Machine-learning estimates, not calculations

NdCd(111) [Pm-3m]/ScPt(110) [Pm-3m] by estimated r2SCAN+rVV10 → work of separation 2.1 J/m²
Ni$_3$Ge(110) [Pm-3m]/Bi$_2$Ir$_2$O$_7$(110) [Fd-3m] by estimated r2SCAN+rVV10 → work of separation 3.1 J/m²
W$_2$B(001) [I4/mcm]/Mn$_2$Au(001) [I4/mmm] by estimated r2SCAN+rVV10 → work of separation 4.4 J/m²
Re(0001) on Nb2O5(110) (B-type pentoxide structure) by estimated r2SCAN+rVV10 (remark: this method failed a lab check: a work of adhesion's change between two substrates) → work of separation 1.7 J/m²
DyH$_2$(111) [Fm-3m]/ThGe(100) [Fm-3m] by estimated r2SCAN+rVV10 → work of separation 1.6 J/m²
orthorhombic Ag2BaSnS4(001) grown on rhombohedral RbLaS2(0001) by estimated r2SCAN+rVV10 → work of separation 0.2 J/m²
Au(111)/Al-terminated Ta$_2$AlC(0001) by estimated r2SCAN+rVV10 (remark: this method has passed no lab check, and failed one on pairs that react) → work of separation 3.3 J/m²
YNi$_2$(110) [Fd-3m]/LuMg(110) [Pm-3m] by estimated r2SCAN+rVV10 → work of separation 3.2 J/m²